Estimated by a model fitted to DFT

GeO2 (space group P42/mnm), C migration by the vacancy mechanism, rutile, on O's site, paired with a vacancy of O, charge +2 by ML-predicted HSE06 => migration barrier 2.62 eV
bixbyite In2O3, In-site Li next to In-site Ge by ML-HSE06 => association energy ((Ge(In)-Li(In))^× formed from Ge(In)^• + Li(In)′, positive if bound) 0.69 eV
zinc-blende SiGe (space group F-43m, No. 216), Ni at an interstitial site next to F at an interstitial site, compositionally ordered alloy by ML-predicted HSE06 (remark: shallow levels aren't counted) => ε(0/1+) − Ev 0.37 eV
GaAs, As-site S next to Ga-site Ba by surrogate HSE06 => association energy ((Ba(Ga)-S(As))^× formed from Ba(Ga)′ + S(As)^•, positive if bound) 0.93 eV